Estimated by a model fitted to DFT

4H-SiC, complex formed by a C-on-Si antisite and Sn on the C site by ML-estimated HSE06 => binding energy of the complex ((C(Si)-Sn(C))^+1 from C(Si)^0 + Sn(C)^+1, positive if bound) 2.18 eV
rutile GeO2 (No. 136), complex formed by Al on the Ge site and Ca on the Ge site by ML-predicted HSE06 => binding energy of the complex ((Al(Ge)-Ca(Ge))^-1 from Al(Ge)^-1 + Ca(Ge)^0, positive if bound) 0.44 eV
sinoite (Si2N2O), complex formed by La on the Si site and Se on the N site by ML-HSE06 => binding energy of the complex (E_F at the VBM, positive if bound) 0.42 eV
zincblende ZnSe, complex formed by Hf on the Zn site and Mg on the Zn site by estimated HSE06 => binding energy of the complex (E_F at midgap, positive if bound) 0.08 eV
wurtzite GaN (No. 186), complex formed by Re on the Ga site and the H interstitial by ML-HSE06 => binding energy of the complex ((Re(Ga)-H(i))^+4 from Re(Ga)^+3 + H(i)^+1, positive if bound) -1.44 eV
monoclinic ZrO2, complex formed by N on the O site and a Zr vacancy by ML-predicted HSE06 => binding energy of the complex (E_F at the CBM, positive if bound) -0.85 eV
rutile SnO2, complex formed by Fe on the Sn site and the Cl interstitial by estimated HSE06 => binding energy of the complex (E_F at the CBM, positive if bound) 0.53 eV
C (No. 227), complex formed by a S substitutional and the vanadium interstitial by surrogate HSE06 => binding energy of the complex ((S(C)-vanadium(i))^-1 from S(C)^0 + vanadium(i)^-1, positive if bound) 3.48 eV
β-Si3N4, complex formed by C on the N site and C on the N site by estimated HSE06 => binding energy of the complex ((C(N)-C(N))^-1 from C(N)^-1 + C(N)^0, positive if bound) 0.3 eV
quartz (SiO2) (No. 154), complex formed by the H interstitial and the K interstitial by surrogate HSE06 => binding energy of the complex (E_F at midgap, positive if bound) -0.63 eV
o-HfO2 (No. 29), complex formed by La on the Hf site and Lu on the Hf site by ML-HSE06 => binding energy of the complex (Fermi level at the host's own trapped hole's level, positive if bound) 0.69 eV
2H-WSe2, complex formed by Mn on the W site and a Se vacancy by estimated HSE06 => binding energy of the complex ((Mn(W)-V(Se))^+1 from Mn(W)^+1 + V(Se)^0, positive if bound) 0.1 eV
rhombohedral LaAlO3, complex formed by Si on the Al site and the Cr interstitial by estimated HSE06 => binding energy of the complex (E_F at midgap, positive if bound) 0 eV
beta-Ga2O3 (C2/m), La on Ga's site next to N on O's site by ML-predicted HSE06 => binding energy of the complex ((La(Ga)-N(O))^+1 from La(Ga)^0 + N(O)^+1, positive if bound) -0.06 eV
cuprite (Cu2O), complex formed by Li on the Cu site and Ta on the Cu site by surrogate HSE06 => binding energy of the complex ((Li(Cu)-Ta(Cu))^0 from Li(Cu)^0 + Ta(Cu)^0, positive if bound) 0.14 eV
diamond cubic Si, complex formed by a Pd substitutional and the O interstitial by surrogate HSE06 => binding energy of the complex ((Pd(Si)-O(i))^-1 from Pd(Si)^-1 + O(i)^0, positive if bound) 0.48 eV
zircon-type ZrSiO4, complex formed by a Zr vacancy and the Fe interstitial by ML-HSE06 => binding energy of the complex ((V(Zr)-Fe(i))^0 from V(Zr)^-2 + Fe(i)^+2, positive if bound) 5.09 eV
α-Al2O3, complex formed by Ge on the Al site and Li on the Al site by estimated HSE06 => binding energy of the complex (E_F at midgap, positive if bound) 1.18 eV
cubic Y2O3 (No. 206), complex formed by Na on the Y site and the Be interstitial by surrogate HSE06 => binding energy of the complex ((Na(Y)-Be(i))^0 from Na(Y)^-2 + Be(i)^+2, positive if bound) 1.86 eV
hexagonal La2O3 (No. 164), complex formed by Li on the La site and Si on the La site by surrogate HSE06 => binding energy of the complex ((Li(La)-Si(La))^-1 from Li(La)^-2 + Si(La)^+1, positive if bound) 0.54 eV
MgO (Fm-3m), Cl on O's site next to a vacancy of Mg by ML-HSE06 => binding energy of the complex ((Cl(O)-V(Mg))^0 from Cl(O)^+1 + V(Mg)^-1, positive if bound) 1.86 eV
InGaZnO4 (No. 10), complex formed by a Ga-on-Zn antisite and the Be interstitial, ordered alloy structure by ML-HSE06 => binding energy of the complex (neutral pair from neutral constituents, positive if bound) -0.63 eV
c-BN, complex formed by Be on the B site and Na on the B site by ML-predicted HSE06 => binding energy of the complex (E_F at the CBM, positive if bound) -1.72 eV
molybdenite (MoS2) (No. 194), complex formed by Cu on the Mo site and K on the Mo site by surrogate HSE06 => binding energy of the complex (neutral pair from neutral constituents, positive if bound) 1.84 eV
zincblende SiGe, complex formed by N on the Ge site and the O interstitial, ordered alloy structure by surrogate HSE06 => binding energy of the complex (E_F at midgap, positive if bound) 0.88 eV
α-SnO (No. 129), complex formed by B on the Sn site and a Sn vacancy by surrogate HSE06 => binding energy of the complex (E_F at the VBM, positive if bound) 1.05 eV
zinc-blende GaAs (F-43m), F on As's site next to Sr on Ga's site by ML-estimated HSE06 => binding energy of the complex ((F(As)-Sr(Ga))^-1 from F(As)^0 + Sr(Ga)^-1, positive if bound) 1.6 eV
zincblende InP, complex formed by Cl on the P site and the Be interstitial by ML-predicted HSE06 => binding energy of the complex ((Cl(P)-Be(i))^+2 from Cl(P)^0 + Be(i)^+2, positive if bound) 0.47 eV
diamond-cubic Ge (Fd-3m), Te on Ge's site next to a vacancy of Ge by surrogate HSE06 => binding energy of the complex (E_F at midgap, positive if bound) 2.21 eV
hafnon (HfSiO4), complex formed by Na on the Hf site and Zn on the Hf site by surrogate HSE06 => binding energy of the complex ((Na(Hf)-Zn(Hf))^-2 from Na(Hf)^-1 + Zn(Hf)^-1, positive if bound) 0.65 eV
cubic Sc2O3 (No. 206), complex formed by Te on the O site and the Li interstitial by estimated HSE06 => binding energy of the complex (neutral pair from neutral constituents, positive if bound) 0.49 eV
wurtzite ZnO (No. 186), complex formed by F on the O site and the Na interstitial by ML-predicted HSE06 => binding energy of the complex (neutral pair from neutral constituents, positive if bound) -0.53 eV